Predictions of a model fitted to DFT for known or invented materials.

Crystal; Space group; System; Theory; Remark; Result
Ca2YAgSe4; P2/m; neutral Ca vacancy, Ca-rich; ML-r2SCAN; -; formation energy 5.5 eV
Zn2SnSiP4; I-4, tetragonal; Sn monovacancy (VSn); ML-r2SCAN with HSE06 band edges; further charges may be stable; transition level above valence band (+1/0) 0.8 eV
K2Cu(H2As2O7)2·2H2O; P-1; -; ML-r2SCAN; without LO-TO splitting; highest zone-center phonon frequency 3559 cm⁻¹
CdVAsO6; P-31c; -; ML-r2SCAN; -; bulk modulus 146 GPa
La8AlZn2; C2/m, monoclinic; -; ML-r2SCAN; -; bulk modulus 34 GPa
SnGeS3; I41/acd, tetragonal; -; ML-HSE06; -; electronic permittivity 6.8
C5H4GeN2S5; P3m1, trigonal; -; ML-r2SCAN+rVV10; -; mean electron effective mass 1.2 electron masses
Mg2HfO4; C2/m; Li on Mg's site; ML-DD-RSH-CAM; further charges may be stable; transition level above valence band (+1/0) 1.2 eV
Al2GeTe (001) surface; I-42d, tetragonal; -; ML-r2SCAN+rVV10; -; ionization potential 5.1 eV
R-3m PtCoO2(0001) on P-6m2 WC(11-20), fit 3; -; -; ML-r2SCAN+rVV10; this method failed a lab check; work of separation 6.4 J/m²
ScTaO4; C2/m; Sc migration by the vacancy mechanism, charge: 3, path: the easiest; ML-HSE06 on a learned potential's paths; -; migration barrier 1.8 eV
KSiON; P212121; (010) surface; ML-r2SCAN; -; surface energy 0.7 J/m²
monolayer Bi2Te3 contacted by Ni(100); -; -; ML-r2SCAN+rVV10 with HSE06 band edges; this method failed a lab check; electron barrier -0.6 eV
Si2B2O7; P-1, triclinic; -; ML-r2SCAN; -; predicted band gap 7.1 eV
Fm-3m BaS(100)/I41/amd ZrSiO4(110) heterojunction; -; -; ML-r2SCAN+rVV10 with HSE06 band edges; -; valence offset (film less substrate) 3.5 eV
Y3SbO7; Cmcm, orthorhombic; -; ML-r2SCAN; without LO-TO splitting; highest zone-center phonon frequency 801 cm⁻¹